Estimates, from a fitted model

At room temperature, GeBr3 (P6_3/m) has an ML-estimated lattice constant c of 18.69 Å.

At room temperature, Rb2SrW2O8 (R-3m) has an ML-estimated lattice constant c of 16.64 Å.

At room temperature, Ba0.1Sr0.9Cd2As2 (P-3m1) has an ML-estimated lattice constant c of 8.85 Å.

At room temperature, HfGeAsPt (P4/nmm) has an ML-estimated lattice constant c of 8.61 Å.